Surrogate-model predictions

ML-estimated HSE run on zinc-blende GaAs in F-43m, Al on Ga's site next to O on As's site finished: binding energy E_b (neutral defects, > 0 is attractive) = 0.45 eV
ML-predicted HSE run on 2H-tungsten disulfide in P6_3/mmc, hexagonal, Cl_S-Ni_W pair finished: binding energy E_b ((Cl_S-Ni_W)²⁻ formed from Cl_S⁰ + Ni_W²⁻, > 0 is attractive) = 1.54 eV
surrogate HSE run on α-aluminum oxide, Fe_Al-Zn_Al pair finished: binding energy E_b (Fermi level in the middle of the gap, > 0 is attractive) = 0.13 eV
ML-predicted HSE run on alpha-quartz silica, K_i-Li_i pair finished: binding energy E_b ((K_i-Li_i)²⁺ formed from K_i⁺ + Li_i⁺, > 0 is attractive) = -1.02 eV